Estimated by a model fitted to DFT

formula & theory & remark & result \\
\hline
C2/m Ni3Sn4(001) on I4/mmm Sr2TiO4(001) & surrogate r²SCAN+rVV10 & this method failed a lab check: work of separation & interface separation energy 0.83 J/m^2 \\
GaS(0001) grown on ZnV$_2$O$_6$(001) & surrogate r²SCAN+rVV10 & - & interface separation energy 0.2 J/m^2 \\
Tb(10-10) grown on K(110) & surrogate r²SCAN+rVV10 & - & interface separation energy 0.49 J/m^2 \\
Ca(001)–N-terminated Ta$_2$N(0001) interface & surrogate r²SCAN+rVV10 & this method has passed no lab check, and failed one on pairs that react & work of interfacial separation per unit area 2.48 J/m^2 \\